According to ML-DFT (r2SCAN), tetragonal Ir$_{4}$TaHf$_{2}$Ca$_{2}$ (I$\bar{4}$m2) has a magnetic moment of 0.000 μB/atom.
At the ML-DFT (r2SCAN) level, orthorhombic ZnFe$_{5}$Sc$_{6}$ (Immm) shows a Debye temperature of 316 K.